This document contains no calculations or measurements, only machine-learned estimates of what each named method would give. Some random noise has been added.

Result for the first-neighbour pair formed by Mo at a site normally held by Hf and a single In atom replacing Hf in HfO2 (P21/c), ML-estimated HSE06 level, neutral-pair binding energy (positive when the pair is more stable than its separate neutral parts): 1.8 eV.
For the pair binding strength (energy by which the neutral pair lies below its separate neutral constituents) of a single H atom replacing O paired with the N_i defect at nearest-neighbour distance in MgO, ML-estimated HSE06 yields 5.70 eV.
We report the ML-estimated HSE06 pairing energy (isolated neutral defects minus neutral pair, positive if bound) for a defect pair in litharge-type SnO with interstitial Mo next to an extra Sc atom between lattice sites as 0.6 eV.
Here the defect-defect binding energy for substitutional Pt on the Ga site and an interstitial B atom on neighbouring sites in InGaZnO4 (remark: all defects neutral) is given by ML-estimated HSE06 as 2.4 eV.
Question: For an interstitial vanadium atom as a nearest neighbour of the Sc interstitial in zinc-blende ZnS, what is the pair binding strength (energy by which the neutral pair lies below its separate neutral constituents) in ML-estimated HSE06? Answer: 1.8 eV.
In the case of a pair of adjacent defects in Si3N4 comprising substitutional Hf on the Si site and one C atom in an interstitial position, the neutral binding energy (referenced to the two isolated neutral defects, positive if pairing is favoured) from ML-estimated HSE06 is 0.9 eV.
What does ML-estimated HSE06 give for the pair binding energy of a pair of adjacent defects in monolayer WSe2 comprising a single Na adatom and Ru occupying one W site (remark: all defects neutral)? 1.45 eV.
